Estimates, from a fitted model

# ML-estimated modulus of elasticity [GPa]; ML-estimated volume per atom [Å³ per atom]
CaAlGe2 = 81 22
Ta0.52Zr0.48Co2 = 249 13.3
O4C = 15.3 13.6
Y3GaN = 169 21
Ti0.18Ta0.82C = 526 10.8
LaAl1.6Si0.4 = 123 24
Ag4Ru2Br10O = 19.1 26
H12AgMg4N = 63 9.1
NbCoMo = 249 14.6
Ti0.28Ta0.5865Nb0.1035V0.03C (No. 225) = 511 10.8
BaCaAuN (No. 63) = 61 24
Ti4Si4Ge = 250 15.0
Gd3Co1.53Ni0.47 = 55 23
KTbSe2 = 60 29
P0.95Tb0.05 = 65 20
Ta2SbC = 227 15.5